# Neural-network predictions

* Pt3Cr electrode on a-Al2O3: ML-r2SCAN (remark: a learned potential made the glass; this method failed a lab check) metal gate effective work function 5.07 eV
* FeZr electrode on a-ZrO2: ML-r2SCAN (remark: a learned potential made the glass; this method failed a lab check) metal gate effective work function 3.70 eV
* crystalline Y3Ir on amorphous Al2O3: ML-r2SCAN (remark: a learned potential made the glass; this method failed a lab check) metal gate effective work function 3.32 eV
* Ba3Cu electrode on a-HfO2: ML-r2SCAN (remark: a learned potential made the glass; this method failed a lab check) metal gate effective work function 3.25 eV